formula  symmetry  case  method  remark  result
GaAlO3  Pna21  Zr on Al's site, in the growth that favours it most  ML-r²SCAN with HSE06 band edges  further charges may be stable  formation energy with Fermi level in mid gap 0.17 eV
Cs2MgP2O6  #166  -  ML-r²SCAN+rVV10  -  formation energy -2.55 eV per atom
Co–Fe–Ba–B glass (53 at.% Co, 28 at.% Fe, 8 at.% Ba and 11 at.% B)  -  -  ML-r²SCAN  a learned potential made the glass  formation energy 0.09 eV/atom
Ga3AlSb4  #215  Al_i diffusion, ion charge: 3, path: the easiest  ML-HSE06 on a learned potential's paths  -  migration barrier 0.78 eV
trigonal MgAl2C2(10-11) on cubic Cu2O(111)  -  -  ML-r²SCAN+rVV10 with HSE06 band edges  -  valence offset (film less substrate) 0.72 eV
cubic BaS(100) on top of orthorhombic InSbS3(001)  -  -  ML-r²SCAN+rVV10  this method failed a lab check  work of separation 0.33 J/m²
Li2Zr18Ir3W2O43(11-20)  #148  -  ML-r²SCAN  -  ionization energy 3.77 eV
TiPb2  #70  -  ML-GGA-PBEsol  -  phonon-limited resistivity at 300 K 65 μΩ cm